# Learned estimates of DFT results for possibly hypothetical materials

We ran ML-r2SCAN and r2SCAN+rVV10 on AgCaP (P6$_{3}$/mmc, no. 194) and found that its electronic part of the relative permittivity (ε$_{el}$) is 11.7. When Li$_2$NdCuOSeS (P4/nmm, no. 129) is calculated with ML-r2SCAN meta-GGA, the r2SCAN high-frequency relative permittivity is 5.96. We ran ML-r2SCAN meta-GGA on PtPdCd$_{2}$Sm$_{4}$O$_{12}$ (P$\bar{1}$, no. 2) and found that its electronic part of the relative permittivity (ε$_{el}$) is 5.96. We ran ML-r2SCAN and r2SCAN+rVV10 on Rb$_{3}$SbSe$_{3}$ (P2$_{1}$3, no. 198) and found that its electronic part of the relative permittivity (ε$_{el}$) is 3.96. When Ca$_{4}$O$_{6}$ (Cmcm, no. 63) is calculated with ML-r2SCAN meta-GGA, the r2SCAN high-frequency relative permittivity is 3.53. We ran ML-HSE06 hybrid DFT on CsSn2Cl5 (I4/mcm) and found that its electronic part of the relative permittivity (ε$_{el}$) is 3.77. We ran ML-r2SCAN meta-GGA on InScSr$_{3}$Sb$_{4}$ (C2, no. 5) and found that its electronic part of the relative permittivity (ε$_{el}$) is 10.5. We ran ML-HSE06 hybrid DFT on CoMnTeO6 (P-31c) and found that its electronic part of the relative permittivity (ε$_{el}$) is 5.85.